ML-r²SCAN predicts that LiMnVO<sub>4</sub> (space group C2/c) (at 300 K) has a lattice thermal conductivity including grain-boundary scattering (100 nm grains) of 3.59 W/m-K.
ML-r2SCAN+U gives CrSeO<sub>4</sub> (space group Cmmm) (at 300 K) a lattice thermal conductivity including grain-boundary scattering (100 nm grains) of 22.5 W/m-K.
ML-r²SCAN predicts that NiBiO(SbO<sub>4</sub>) (space group P2<sub>1</sub>2<sub>1</sub>2<sub>1</sub>) (at 300 K) has a lattice thermal conductivity including grain-boundary scattering (100 nm grains) of 1.91 W/m-K.
ML-r2SCAN+rVV10 gives Mg4BeSe5 (space group P3m1) (at 300 K) a lattice thermal conductivity including grain-boundary scattering (100 nm grains) of 7.7 W/m-K.
ML-r2SCAN+U predicts that Ga<sub>8</sub>Si<sub>2</sub>AsWO<sub>20</sub> (space group P2) (at 300 K) has a lattice thermal conductivity including grain-boundary scattering (100 nm grains) of 3.09 W/m-K.
ML-r²SCAN gives MgSb2O6 (space group P-31m) (at 300 K) a lattice thermal conductivity including grain-boundary scattering (100 nm grains) of 7.9 W/m-K.
ML-r²SCAN predicts that Be4SiN4 (space group P-43m) (at 300 K) has a lattice thermal conductivity including grain-boundary scattering (100 nm grains) of 38.8 W/m-K.
ML-r²SCAN predicts that NiNSe (space group P21/c) (at 300 K) has a lattice thermal conductivity including grain-boundary scattering (100 nm grains) of 2.82 W/m-K.